# Learned estimates of DFT results for materials that may not exist (not first-principles results)

With ML-r²SCAN+rVV10, we obtain for non-crystalline Nb$_{16.6}$La$_8$Ti$_{7.3}$O$_{68.1}$ (remark: a learned potential made the glass) a formation energy per atom of -3.21 eV per atom.

With ML-r2SCAN, we obtain for Mn$_4$Zn$_6$Ni$_8$Pd$_2$W (P-3m1) a shear modulus of 54 GPa.

Calculations on two-layer HgBi$_2$S$_4$ with ML-r²SCAN+rVV10 (remark: this method failed a lab check) yield an interfacial work of separation of 0.501 J/m^2.

With ML-r2SCAN, we obtain for the (01-18) surface of SbAs3 (R-3m) a WF of 4.51 eV.

Calculations on CaSnIrO$_6$ (P312) with ML-r²SCAN and HSE06 yield a static k value of 14.0.

Calculations on Ag (111)/AgScSe$_2$ (0001) with ML-r²SCAN+rVV10 with HSE06 band edges (remark: this method failed a lab check) yield a Φ$_{Bn}$ of 0.91 eV.

Calculations on Rb$_2$LaYMo$_2$O$_{10}$ (P4/nmm) with an ML model of an optimally tuned hybrid with spin-orbit coupling yield a predicted energy band gap of 5.01 eV.

With ML-r²SCAN+D3, we obtain for non-crystalline SiSbTeSe (atomic ratio Si:Sb:Te:Se = 23:6:65:6) (remark: a learned potential made the glass) a formation energy per atom of -0.01 eV per atom.

With ML-r²SCAN+rVV10 with HSE06 band edges, we obtain for a Mg$_2$Sn (111)/MgCN$_2$ (01-12) stack a ΔE$_v$ (Mg$_2$Sn relative to MgCN$_2$) of 3.62 eV.

With ML-r²SCAN+rVV10, we obtain for non-crystalline SnSbTe (atomic ratio Sn:Sb:Te = 8:56:36) (remark: a learned potential made the glass) a volumetric mass density of 6.10 g/cm³.

With an ML model of the study of adsorption in HSE06 (starting from r²SCAN+rVV10's structures), we obtain for the (01-12) surface plane of Mg$_3$Zr$_2$ (R-3m) an adsorption energy E$_{ads}$ of H at the HSE06 level of -0.75 eV.

With ML-r²SCAN with HSE06 band edges, we obtain for O vacancy in LiCd(NO2)3 (R3) (remark: further charges may be stable) a (0/-1) charge transition level above the VBM of 3.73 eV.